trigonal TiCu2Rh4W in P3m1, #156
functional: ML-r2SCAN
remark: probably metallic, and in good metals electrons carry most of the heat
minimum lattice thermal conductivity: 1.03 W/(m K)